- MoFeLa3O6Se3 (space group P6_3/m, #176): ML-DFT (r2SCAN) estimated bandgap energy 0.6 eV